RbCd4As3 (P4/mmm), (101) surface, from the bulk band edges by ML-r2SCAN+rVV10 -> electron affinity 3.30 eV
Mn3Se2S (I41/amd) by ML-r2SCAN+rVV10 shifted to the HSE06 gap -> onset of direct absorption at 10 per μm 3.14 eV
CuGeOP (C2/c) by ML-r²SCAN -> highest longitudinal phonon frequency at gamma 689 cm-1
SrCu2F8 (I422) by ML-r²SCAN -> highest longitudinal phonon frequency at gamma 705 cm-1